Estimates, from a fitted model

For each compound: ML-estimated bandgap [eV]; ML-estimated atomic volume [Å³]; ML-estimated heat conductivity [W/mK]; ML-estimated melting point [K]; ML-estimated bulk modulus [GPa]
Rb3LaSb2 1.08 43.4 0.81 1117 17.6
LiSb3EuSe6 0.95 26.4 0.57 977 35.8
K4SbIO7 3.80 17.48 0.89 1119 35.5
WS6IBr6 1.69 29.8 0.83 438 11.4
KGaS2O6 5.63 14.43 2.33 863 31.9
Na3YBi2Se6 0.99 26.4 0.69 1214 38.5
MgAg2GeSe4 1.85 25.2 0.51 1070 48.6
Al0.15Ga1.85O3 5.08 10.43 7.4 1871 186
NdTlTe2 0.96 35.2 0.96 1428 30.8
ZnIn2Se3.8Te0.2 1.79 27.1 2.27 1311 37.8
Ca0.14Cd0.86O 2.68 13.39 3.42 1646 133
Al2S2.97C0.03 3.89 17.66 2.92 1339 90
CdSe0.82S0.18 1.78 27.4 3.99 1497 55
Ba2NiNa2(SO)2 1.70 20.6 1.50 1399 49.0
Lu(AlS2)3 3.26 21.0 1.74 1487 54
Na2GeSe2.12Te0.88 (Imm2) 1.77 27.9 0.62 813 22.4
Rb1.56Ni0.2Ti7.8O16 2.95 12.46 2.13 1785 141
Sr3.68Eu0.32Sb3 0.83 35.5 0.99 1663 36.7
LiSiB5.9O0.1 2.32 9.04 19.4 1991 153
V0.92Ni0.08O2 0.88 11.32 3.25 1530 143
hexagonal Ta0.2BN0.8 (#194) 2.01 8.41 45.9 1948 201
Ta2WO5Se 0.91 13.89 2.67 1844 134
Tb13S17Cl3 2.73 22.4 1.58 1953 77
As0.39P0.61 0.21 20.6 12.6 926 29.9